# Output of a DFT surrogate for known or invented materials (not simulated directly)

| formula | symmetry | system | method | remark | result |
|---|---|---|---|---|---|
| tetragonal Mn2CoPtN | P4/mmm, No. 123 | - | ML-r²SCAN | - | energy of formation -0.46 eV/atom |
| monoclinic CaIn2Ni2O7 | C2/c, No. 15 | - | ML-r²SCAN | - | shear modulus 66 GPa |
| orthorhombic CsGdZnS3 | Cmcm, No. 63 | - | ML-HSE06 | - | predicted band gap 3.70 eV |
| monoclinic Ba2Ge8B4Ir7Rh6 | P2/c, No. 13 | - | ML-r²SCAN | - | plasma frequency 2.52 eV |
| rhombohedral Ba4US6 | R-3c, No. 167 | - | ML-r²SCAN+rVV10 | without LO-TO splitting | top optical phonon 293 cm-1 |
| cubic AlCo2Ge | I-43m, No. 217 | - | ML-r²SCAN | - | plasma frequency 4.30 eV |
| Co3NiAs2 | P4mm | (001) surface | ML-RPBE | - | adsorption energy of OH by RPBE 0.25 eV |
| orthorhombic Rb2AsSe3(111) | Fmmm, No. 69 | - | an ML model of the study of adsorption in HSE06 (starting from r²SCAN+rVV10's structures) | - | adsorption energy of H by HSE06 0.25 eV |
| orthorhombic CaNiO2 | Cmmm, No. 65 | - | ML-r²SCAN | without LO-TO splitting | top optical phonon 570 cm-1 |
| Si-Ge-Al-O glass (cation ratio Si:Ge:Al = 60:23:17) | - | - | ML-r²SCAN+rVV10 | a learned potential made the glass | Young's modulus 64 GPa |
| Al/La-doped SiO2 glass (14 cation % Al and 8 cation % La) | - | - | an ML model of a learned potential | - | density 2.58 g/cm³ |
| β-Ga2O3/β-Al0.25Ga1.75O3 on β-Al0.25In0.5Ga1.25O3(010) | - | - | an ML model of a dielectric-dependent hybrid+SOC | this method failed a lab check | electron barrier from the first layer into the second 0.22 eV |